These calculated values have been blurred a little, so none is exact

Within approximate HSE06, the complex formed by calcium substituting for hafnium and copper at an interstitial site (Ca_Hf–Cuᵢ) in monoclinic HfO₂ (space group P2₁/c, no. 14) is found to have a binding energy (positive if they attract) (Ca_Hf(-2) + Cu_i(-1) → Ca_Hf–Cu_i(-3)) of 0.34 eV.

Within approximate HSE06, the complex formed by fluorine substituting for nitrogen and tin substituting for gallium (FN–SnGa) in wurtzite GaN (space group P6₃mc, no. 186) is found to have a binding energy (positive if they attract) (between neutral defects) of 1.31 eV.

Within approximate r²SCAN, tantalum diffusing interstitially in tetragonal SrTiO₃ (+5 charge state) is found to have a migration barrier (in all three dimensions) of 3.37 eV.

Within approximate HSE06, Al on Ga's site next to a vacancy of Ga in InGaZnO4 (space group P2/m) (an ordered alloy) (remark: Al_Ga–v_Ga can rearrange into a lower defect; v_Ga(-2) can rearrange into a lower defect; v_Ga can rearrange into a lower defect) is found to have a binding energy (positive if they attract) (Al_Ga(0) + v_Ga(-2) → Al_Ga–v_Ga(-2)) of -0.18 eV.

Within approximate r²SCAN, zinc-vacancy-assisted migration of zinc-site lithium in zinc-blende ZnTe (-3 charge state) (remark: The guest and the vacancy have formal charges of one sign, so they may repel, and be kept together only by the definition) is found to have a migration barrier (in all three dimensions) of 1.54 eV.

B on Si's site next to N on O's site in α-quartz SiO2 (space group P3221) was studied in approximate HSE06, where its binding energy (positive if they attract) (Fermi level at the conduction band's bottom) equals -1.68 eV.

The complex formed by gallium substituting for hafnium and yttrium substituting for hafnium (GaHf–YHf) in ordered Hf₀.₅Zr₀.₅O₂ (space group Pc, no. 7) (ordered mixed crystal) was studied in approximate HSE06 (remark: some electrons of Ga_Hf–Y_Hf(-4) may be the host's own; the host may rearrange around Ga_Hf–Y_Hf(-4); some electrons of Ga_Hf(-3) may be the host's own; the host may rearrange around Ga_Hf(-3)), where its binding energy (positive if they attract) (Fermi level at the conduction band's bottom) equals -0.44 eV.

Within approximate HSE06, scandium substituting for zirconium (ScZr) in monoclinic ZrO₂ (space group P2₁/c, no. 14) is found to have a transition level above valence band (0/-1) of 0.66 eV.

The complex formed by fluorine substituting for oxygen and a vacancy on the oxygen sublattice (FO–VO) in wurtzite ZnO (space group P6₃mc, no. 186) was studied in approximate HSE06, where its binding energy (positive if they attract) (F_O(+1) + v_O(0) → F_O–v_O(+1)) equals -0.04 eV.

Within approximate r²SCAN, S migration by the interstitial mechanism in Si2N2O (space group Cmc21) (orthorhombic, charge 0) is found to have a migration barrier (along [0 0 1]) of 0.73 eV.

Within approximate HSE06, the complex formed by zirconium substituting for yttrium and a vacancy on the yttrium sublattice (ZrY–VY) in cubic Y₂O₃ (remark: the host may rearrange around Zr_Y–v_Y(+1)) is found to have a binding energy (positive if they attract) (Zr_Y(+1) + v_Y(0) → Zr_Y–v_Y(+1)) of 0.65 eV.

Oxygen-vacancy-assisted migration of oxygen-site chlorine in bixbyite Sc₂O₃ (+1 charge state) was studied in approximate r²SCAN (remark: At the lowest form or the saddle a carrier is only weakly bound, and spreads over much of the supercell), where its migration barrier (in all three dimensions) equals 2.95 eV.

The complex formed by carbon at a substitutional site and antimony at a substitutional site (CGe–SbGe) in Ge-I was studied in approximate HSE06, where its binding energy (positive if they attract) (Fermi level at the valence band's top) equals -0.24 eV.

Within approximate HSE06, Hf on Al's site next to Zn on Al's site in wurtzite AlN (space group P63mc) is found to have a transition level above valence band (0/-1) of 5.71 eV.

Within approximate HSE06, the complex formed by tin at a substitutional site and iron at an interstitial site (Sn_Si–Feᵢ) in diamond cubic Si (space group Fd3̄m, no. 227) is found to have a binding energy (positive if they attract) (Fermi level at the conduction band's bottom) of 0.09 eV.

The complex formed by lanthanum substituting for aluminum and a vacancy on the aluminum sublattice (LaAl–VAl) in α-Al₂O₃ was studied in approximate HSE06 (remark: La_Al–v_Al(0) can rearrange into a lower defect; the host may rearrange around La_Al–v_Al(0); La_Al–v_Al can rearrange into a lower defect; v_Al can rearrange into a lower defect), where its binding energy (positive if they attract) (La_Al(0) + v_Al(0) → La_Al–v_Al(0)) equals 2.92 eV.

Within approximate HSE06, antimony diffusing interstitially in zinc-blende GaP (+1 charge state) is found to have a migration barrier (in all three dimensions) of 1.48 eV.

Within approximate HSE06, a vacancy of W next to a vacancy of W in 2H-WS2 (space group P63/mmc) (remark: v_W–v_W(-2) may not be converged) is found to have a binding energy (positive if they attract) (v_W(-1) + v_W(-1) → v_W–v_W(-2)) of 1.96 eV.

Within approximate r²SCAN, copper diffusing interstitially in rhombohedral LaAlO₃ (+2 charge state, unpaired electrons: 1) is found to have a migration barrier (in all three dimensions) of 1.86 eV.

The complex formed by germanium substituting for gallium and titanium substituting for gallium (GeGa–TiGa) in beta-Ga₂O₃ was studied in approximate HSE06, where its binding energy (positive if they attract) (Ge_Ga(+1) + Ti_Ga(+1) → Ge_Ga–Ti_Ga(+2)) equals 0 eV.

Indium-vacancy-assisted migration of indium-site lanthanum in bixbyite In₂O₃ (-3 charge state) was studied in approximate r²SCAN, where its migration barrier (in all three dimensions) equals 2.67 eV.

The complex formed by a single vacancy and a single vacancy (VC–VC) in cubic diamond (C) was studied in approximate HSE06, where its binding energy (positive if they attract) (Fermi level at the valence band's top) equals 3.24 eV.

S migration by the interstitial mechanism in ZrSiO4 (space group I41/amd) (zircon-type, charge -2) was studied in approximate HSE06 (remark: In r2SCAN a form with the displaced host atom further from the guest, or the host further rearranged, lies up to 0.7 eV below the lowest compact form), where its migration barrier (along [0 0 1]) equals 0.63 eV.

The complex formed by chlorine substituting for carbon and hydrogen at an interstitial site (Cl_C–Hᵢ) in 4H-SiC was studied in approximate HSE06, where its transition level above valence band (+1/0) equals 2.88 eV.

The complex formed by lanthanum substituting for hafnium and silicon on the hafnium site (LaHf–SiHf) in HfSiO₄ (space group I4₁/amd, no. 141) was studied in approximate HSE06 (remark: the host may rearrange around Si_Hf(+2)), where its binding energy (positive if they attract) (La_Hf(0) + Si_Hf(+2) → La_Hf–Si_Hf(+2)) equals 1.18 eV.

Beryllium diffusing interstitially in zinc-blende GaSb (+2 charge state) was studied in approximate HSE06 (remark: r2SCAN's barrier changed by +0.40 eV from the smaller supercell to the larger, so it may not be converged in the cell's size), where its migration barrier (in all three dimensions) equals 0.38 eV.

Bromine diffusing interstitially in bulk 2H-WSe₂ (-1 charge state) was studied in approximate r²SCAN (remark: r2SCAN's barrier changed by -0.36 eV from the smaller supercell to the larger, so it may not be converged in the cell's size), where its migration barrier (within the (0 0 1) plane) equals 1.36 eV.

Within approximate r²SCAN, lithium diffusing interstitially in rock-salt MgO (+1 charge state) is found to have a migration barrier (in all three dimensions) of 2.04 eV.